Q: What does ML-r²SCAN give for trigonal lithium calcium gadolinium fluoride LiCaGdF₆ (space group P3, #143)?
A: The ΔHf is -3.91 eV per atom.

Q: What does ML-r2SCAN with hybrid band edges give for the InGaAs₂/Y₀.₈Sr₀.₂O₁.₄ interface (remark: a learned potential made the glass; this method failed a lab check)?
A: The conduction band offset (insulator minus the semiconductor) is 2.43 eV.

Task: estimate the ML-r²SCAN result for rhombohedral barium strontium oxide BaSrO₂ (space group R-3m, #166).
Answer: r2SCAN electronic dielectric constant 3.70

Task: estimate the ML-r²SCAN result for BaTiTeO6 (space group P-1).
Answer: total (electronic + ionic) dielectric constant 13.3

Q: What does ML-r2SCAN+rVV10 with HSE06 band edges give for CoAl(110) in contact with Hf-ended SrHfO₃(010)?
A: The electron injection barrier is 2.51 eV.

Task: estimate the ML-r2SCAN+rVV10 result for bilayer Cu2WS4 (remark: this method failed a lab check).
Answer: ideal work of separation 0.274 J/m2

Task: estimate the ML-r2SCAN+rVV10 result for rhombohedral Ba₂BiSbO₆.
Answer: estimated energy band gap 2.37 eV

Q: What does ML-HSE06 give for an aluminum-on-germanium antisite defect in orthorhombic BaAl₂Ge₂O₈ (space group Cmm2, #35) (remark: further charges may be stable)?
A: The charge-state transition level (1+/0) referenced to the VBM is 0.56 eV.

Task: estimate the ML-HSE06 with spin–orbit coupling result for the junction between InP and AlAs (substrate: InP(001)) (remark: this method failed a lab check).
Answer: CBO (second layer relative to the first layer) 0.33 eV

Task: estimate the ML-HSE06 with spin–orbit coupling result for Al0.25Ga0.75N/Mg0.125Cd0.125Zn0.75O on In0.1875Al0.8125N(0001) (remark: this method failed a lab check).
Answer: CBO (second layer relative to the first layer) -0.81 eV

Task: estimate the ML-r²SCAN result for rhombohedral Al-Rh compound Al₃Rh₄ (space group R3, #146).
Answer: ΔHf -0.84 eV per atom

Q: What does ML-r²SCAN give for the neutral palladium vacancy in orthorhombic dysprosium palladium germanide DyPdGe (space group Imm2, #44) (μ_Pd at the Pd-rich limit)?
A: The defect formation energy is 1.99 eV.

Q: What does ML-r²SCAN give for orthorhombic Mg-Ni-Cu-Ga compound Mg₂NiCuGa₄ (space group Amm2, #38)?
A: The Drude plasma frequency is 5.92 eV.

Task: estimate the ML-r2SCAN with HSE06 band edges result for InAs(110) with a ScIr₂ overlayer (remark: this method failed a lab check).
Answer: electron injection barrier -0.54 eV

Task: estimate the ML-r2SCAN with HSE06's shift result for Se₀.₅₄Te₀.₃₅Sn₀.₀₆Ge₀.₀₅ glass (remark: a learned potential made the glass; this method failed a lab check).
Answer: estimated optical gap E_opt from Tauc extrapolation 0.88 eV

Q: What does ML-r²SCAN give for a dilute Pt solute in In (space group I4/mmm)?
A: The enthalpy of solution from the pure element is -0.41 eV.